Estimates, from a fitted model

# ML-estimated longitudinal wave velocity [mm/μs]; ML-estimated atomic volume [Å³]
SnInTe₃ 2.66 33
Cu₂Ga₀.₂Ge₀.₈Se₃ (Imm2) 3.72 22
LiCaSb 4.56 25
ordered MgGeAs₁.₅P₀.₅ 5.00 24
Pb2Cu3Se2 (R-3m) 2.94 21
LuPdP 4.69 17.0
In₂NiTl₆ 2.23 25
DyLiCl₄ 3.67 24